Output of a DFT surrogate for known or invented materials.

ML-DFT-r2SCAN predicts that a Ni₃Al contact to GaN(0001̄) has an energy per unit interface area of 1.7 J/m².

ML-DFT-r2SCAN predicts that a Pd contact to CdSe(101̄0) has an energy per unit interface area of 0.5 J/m².

ML-DFT-r2SCAN predicts that a Mo₃Ge contact to ZnO(0001) has an energy per unit interface area of 1.1 J/m².

ML-DFT-r2SCAN predicts that a ZrCr₂ contact to InGaP₂(001) has an energy per unit interface area of -0.6 J/m².

ML-DFT-r2SCAN gives Ti3Pt5 on BeTe(110) an energy per unit interface area of 1.0 J/m².

ML-DFT-r2SCAN predicts that a Pd₃Pb contact to CdSe(0001) has an energy per unit interface area of 0.5 J/m².

ML-DFT-r2SCAN predicts that HfMo2 on ZnS(001) has an energy per unit interface area of 0.3 J/m².

ML-DFT-r2SCAN gives a TaC contact to AlGaAs₂(110) an energy per unit interface area of 1.3 J/m².

ML-DFT-r2SCAN predicts that a Pt₂Ga₃ contact to BAs(001) has an energy per unit interface area of 0.8 J/m².

ML-DFT-r2SCAN predicts that a NbSn₂ contact to InAlAs₂(110) has an energy per unit interface area of 0.9 J/m².

ML-DFT-r2SCAN gives a Ta₃Au contact to InP(100) an energy per unit interface area of 0.2 J/m².

ML-DFT-r2SCAN predicts that a Ti₅Si₃ contact to GaN(0001) has an energy per unit interface area of 0.4 J/m².

ML-DFT-r2SCAN gives a Nb₅Sb₄ contact to Ga₂AsSb(110) an energy per unit interface area of 0.8 J/m².

ML-DFT-r2SCAN predicts that a TaAl₃ contact to SiGe(100) has an energy per unit interface area of 1.2 J/m².

ML-DFT-r2SCAN predicts that a Ti₃Ir contact to AlAs(001) has an energy per unit interface area of 0.4 J/m².

ML-DFT-r2SCAN predicts that a W contact to 4H-SiC(0001̄) has an energy per unit interface area of 2.5 J/m².

ML-DFT-r2SCAN predicts that an YIr contact to Si(111), with O segregation has an energy per unit interface area of -1.5 J/m².

ML-DFT-r2SCAN gives a Ca₅Ag₃ contact to InAlAs₂(001) an energy per unit interface area of -1.5 J/m².

ML-DFT-r2SCAN gives a ZrCr₂ contact to CdSe(101̄0) an energy per unit interface area of 0.0 J/m².

ML-DFT-r2SCAN predicts that a BaSi₆ contact to GaP(100) has an energy per unit interface area of -0.4 J/m².

ML-DFT-r2SCAN gives a PdSi contact to ZnO(0001) an energy per unit interface area of -0.5 J/m².

ML-DFT-r2SCAN predicts that AuZn on β-Ga2O3(001) has an energy per unit interface area of 1.0 J/m².

ML-DFT-r2SCAN gives ZrCu5 on Si(110), with segregated As an energy per unit interface area of 0.4 J/m².

ML-DFT-r2SCAN gives a Ti₃SiC₂ contact to InP(100) an energy per unit interface area of -1.0 J/m².